junction between Ba₀.₅Sr₀.₅HfO₃ and SrSnO₃, pseudomorphic on SrTiO₃(001) by an ML model of a dielectric-dependent hybrid + SOC (remark: this method failed a lab check) → conduction band lineup (SrSnO₃ measured from Ba₀.₅Sr₀.₅HfO₃) -1.64 eV
PbTiO3/LaScO3 on BaHf0.25Ti0.75O3(001) by an ML model of a dielectric-dependent hybrid + SOC (remark: this method failed a lab check) → conduction band lineup (LaScO₃ measured from PbTiO₃) 2.78 eV
junction between Ba₀.₅Sr₀.₅Ti₀.₅Ge₀.₅O₃ and LaLuO₃, pseudomorphic on PbTiO₃(001) by an ML model of a dielectric-dependent hybrid + SOC (remark: this method failed a lab check) → conduction band lineup (LaLuO₃ measured from Ba₀.₅Sr₀.₅Ti₀.₅Ge₀.₅O₃) 2.53 eV
junction between SrHfO₃ and BiScO₃, pseudomorphic on SrTiO₃(001) by an ML model of a dielectric-dependent hybrid + SOC (remark: this method failed a lab check) → conduction band lineup (BiScO₃ measured from SrHfO₃) -1.47 eV
junction between β-AlGaO₃ and β-AlIn₀.₅Ga₀.₅O₃, pseudomorphic on β-Al₁.₅Ga₀.₅O₃(010) by an ML model of a dielectric-dependent hybrid + SOC (remark: this method failed a lab check) → conduction band lineup (β-AlIn₀.₅Ga₀.₅O₃ measured from β-AlGaO₃) -1.28 eV
junction between β-Al₀.₇₅In₀.₂₅GaO₃ and β-Al₀.₇₅In₀.₅Ga₀.₇₅O₃, pseudomorphic on β-Al₁.₅In₀.₅O₃(−201) by an ML model of a dielectric-dependent hybrid + SOC (remark: this method failed a lab check) → conduction band lineup (β-Al₀.₇₅In₀.₅Ga₀.₇₅O₃ measured from β-Al₀.₇₅In₀.₂₅GaO₃) -0.28 eV
junction between β-AlGaO₃ and β-In₀.₂₅Ga₁.₇₅O₃, pseudomorphic on β-Al₀.₇₅Ga₁.₂₅O₃(−201) by an ML model of a dielectric-dependent hybrid + SOC (remark: this method failed a lab check) → conduction band lineup (β-In₀.₂₅Ga₁.₇₅O₃ measured from β-AlGaO₃) -0.97 eV
junction between β-Al₀.₇₅In₀.₅Ga₀.₇₅O₃ and β-Al₁.₅Ga₀.₅O₃, pseudomorphic on β-Al₀.₂₅In₀.₂₅Ga₁.₅O₃(−201) by an ML model of a dielectric-dependent hybrid + SOC (remark: this method failed a lab check) → conduction band lineup (β-Al₁.₅Ga₀.₅O₃ measured from β-Al₀.₇₅In₀.₅Ga₀.₇₅O₃) 0.89 eV
NaTa0.25Nb0.75O3/LaAl0.5Sc0.5O3 on KNbO3(001) by an ML model of a dielectric-dependent hybrid + SOC (remark: this method failed a lab check) → conduction band lineup (LaAl₀.₅Sc₀.₅O₃ measured from NaTa₀.₂₅Nb₀.₇₅O₃) 2.92 eV
Ca0.5Pb0.5TiO3/BiAl0.5Y0.5O3 on CaTiO3(001) by an ML model of a dielectric-dependent hybrid + SOC (remark: this method failed a lab check) → conduction band lineup (BiAl₀.₅Y₀.₅O₃ measured from Ca₀.₅Pb₀.₅TiO₃) 0.59 eV
junction between La₀.₅Y₀.₅ScO₃ and NaSbO₃, pseudomorphic on SrTiO₃(001) by an ML model of a dielectric-dependent hybrid + SOC (remark: this method failed a lab check) → conduction band lineup (NaSbO₃ measured from La₀.₅Y₀.₅ScO₃) -3.83 eV
junction between Sr₀.₅Pb₀.₅HfO₃ and AgTaO₃, pseudomorphic on PbZrO₃(001) by an ML model of a dielectric-dependent hybrid + SOC (remark: this method failed a lab check) → conduction band lineup (AgTaO₃ measured from Sr₀.₅Pb₀.₅HfO₃) -1.31 eV
junction between NaNbO₃ and La₀.₅Y₀.₅ScO₃, pseudomorphic on AgNbO₃(001) by an ML model of a dielectric-dependent hybrid + SOC (remark: this method failed a lab check) → conduction band lineup (La₀.₅Y₀.₅ScO₃ measured from NaNbO₃) 3.07 eV
PbSnO3/BaTiO3 on LaScO3(001) by an ML model of a dielectric-dependent hybrid + SOC (remark: this method failed a lab check) → conduction band lineup (BaTiO₃ measured from PbSnO₃) -0.19 eV
junction between β-Al₁.₅Ga₀.₅O₃ and β-Al₀.₂₅In₀.₂₅Ga₁.₅O₃, pseudomorphic on β-AlIn₀.₂₅Ga₀.₇₅O₃(001) by an ML model of a dielectric-dependent hybrid + SOC (remark: this method failed a lab check) → conduction band lineup (β-Al₀.₂₅In₀.₂₅Ga₁.₅O₃ measured from β-Al₁.₅Ga₀.₅O₃) -1.31 eV
junction between K₀.₅Ag₀.₅NbO₃ and CaHf₀.₅Sn₀.₅O₃, pseudomorphic on NaNbO₃(001) by an ML model of a dielectric-dependent hybrid + SOC (remark: this method failed a lab check) → conduction band lineup (CaHf₀.₅Sn₀.₅O₃ measured from K₀.₅Ag₀.₅NbO₃) 3.28 eV
KNb0.25Sb0.75O3/PbTiO3 on SrTiO3(001) by an ML model of a dielectric-dependent hybrid + SOC (remark: this method failed a lab check) → conduction band lineup (PbTiO₃ measured from KNb₀.₂₅Sb₀.₇₅O₃) 0.57 eV
β-Al0.75Ga1.25O3/β-AlGaO3 on β-Al2O3(001) by an ML model of a dielectric-dependent hybrid + SOC (remark: this method failed a lab check) → conduction band lineup (β-AlGaO₃ measured from β-Al₀.₇₅Ga₁.₂₅O₃) 0.30 eV
junction between β-Ga₂O₃ and β-Al₀.₂₅Ga₁.₇₅O₃, pseudomorphic on β-Al₁.₅Ga₀.₅O₃(−201) by an ML model of a dielectric-dependent hybrid + SOC (remark: this method failed a lab check) → conduction band lineup (β-Al₀.₂₅Ga₁.₇₅O₃ measured from β-Ga₂O₃) 0.20 eV
junction between LaScO₃ and SrSnO₃, pseudomorphic on Ba₀.₅Pb₀.₅TiO₃(001) by an ML model of a dielectric-dependent hybrid + SOC (remark: this method failed a lab check) → conduction band lineup (SrSnO₃ measured from LaScO₃) -2.49 eV
junction between BiLuO₃ and LaAl₀.₂₅Ga₀.₇₅O₃, pseudomorphic on KTaO₃(001) by an ML model of a dielectric-dependent hybrid + SOC (remark: this method failed a lab check) → conduction band lineup (LaAl₀.₂₅Ga₀.₇₅O₃ measured from BiLuO₃) 0.90 eV
junction between AgNbO₃ and SrTi₀.₂₅Ge₀.₇₅O₃, pseudomorphic on PbZr₀.₇₅Sn₀.₂₅O₃(001) by an ML model of a dielectric-dependent hybrid + SOC (remark: this method failed a lab check) → conduction band lineup (SrTi₀.₂₅Ge₀.₇₅O₃ measured from AgNbO₃) 0.56 eV
junction between BaHf₀.₅Ge₀.₅O₃ and SrZrO₃, pseudomorphic on LaLu₀.₇₅Y₀.₂₅O₃(001) by an ML model of a dielectric-dependent hybrid + SOC (remark: this method failed a lab check) → conduction band lineup (SrZrO₃ measured from BaHf₀.₅Ge₀.₅O₃) -0.25 eV
Sr0.5Ca0.5SnO3/CaHf0.5Ti0.5O3 on SrZrO3(001) by an ML model of a dielectric-dependent hybrid + SOC (remark: this method failed a lab check) → conduction band lineup (CaHf₀.₅Ti₀.₅O₃ measured from Sr₀.₅Ca₀.₅SnO₃) 0.86 eV
junction between β-Al₁.₅In₀.₅O₃ and β-Al₀.₇₅Ga₁.₂₅O₃, pseudomorphic on β-AlGaO₃(001) by an ML model of a dielectric-dependent hybrid + SOC (remark: this method failed a lab check) → conduction band lineup (β-Al₀.₇₅Ga₁.₂₅O₃ measured from β-Al₁.₅In₀.₅O₃) -0.06 eV
junction between β-Al₀.₇₅In₀.₂₅GaO₃ and β-Al₁.₅Ga₀.₅O₃, pseudomorphic on β-Ga₂O₃(001) by an ML model of a dielectric-dependent hybrid + SOC (remark: this method failed a lab check) → conduction band lineup (β-Al₁.₅Ga₀.₅O₃ measured from β-Al₀.₇₅In₀.₂₅GaO₃) 0.82 eV
junction between Sr₀.₅Ca₀.₅Hf₀.₂₅Sn₀.₇₅O₃ and PbHfO₃, pseudomorphic on KTaO₃(001) by an ML model of a dielectric-dependent hybrid + SOC (remark: this method failed a lab check) → conduction band lineup (PbHfO₃ measured from Sr₀.₅Ca₀.₅Hf₀.₂₅Sn₀.₇₅O₃) -1.03 eV
junction between AgTaO₃ and PbTiO₃, pseudomorphic on NaSbO₃(001) by an ML model of a dielectric-dependent hybrid + SOC (remark: this method failed a lab check) → conduction band lineup (PbTiO₃ measured from AgTaO₃) -0.29 eV
junction between AgTa₀.₇₅Nb₀.₂₅O₃ and KTaO₃, pseudomorphic on SrTiO₃(001) by an ML model of a dielectric-dependent hybrid + SOC (remark: this method failed a lab check) → conduction band lineup (KTaO₃ measured from AgTa₀.₇₅Nb₀.₂₅O₃) 0.10 eV
junction between β-AlIn₀.₂₅Ga₀.₇₅O₃ and β-Al₀.₂₅In₀.₂₅Ga₁.₅O₃, pseudomorphic on β-Al₀.₂₅Ga₁.₇₅O₃(−201) by an ML model of a dielectric-dependent hybrid + SOC (remark: this method failed a lab check) → conduction band lineup (β-Al₀.₂₅In₀.₂₅Ga₁.₅O₃ measured from β-AlIn₀.₂₅Ga₀.₇₅O₃) -0.52 eV
β-AlIn0.25Ga0.75O3/β-Al1.5In0.5O3 on β-Ga2O3(010) by an ML model of a dielectric-dependent hybrid + SOC (remark: this method failed a lab check) → conduction band lineup (β-Al₁.₅In₀.₅O₃ measured from β-AlIn₀.₂₅Ga₀.₇₅O₃) 0.19 eV
junction between CaSn₀.₅Ge₀.₅O₃ and PbTiO₃, pseudomorphic on SrTiO₃(001) by an ML model of a dielectric-dependent hybrid + SOC (remark: this method failed a lab check) → conduction band lineup (PbTiO₃ measured from CaSn₀.₅Ge₀.₅O₃) -0.52 eV